Surrogate-model predictions

* 3C-SiC (F-43m, cubic), Vac_{Si}-mediated Ru_{Si} diffusion, singly positive: ML-DFT (r2SCAN) migration barrier 5.31 eV
* fluorite-type CaF2 (Fm-3m, cubic), Vac_{F}-mediated N_{F} diffusion, singly negative: surrogate DFT (r2SCAN) migration barrier 1.42 eV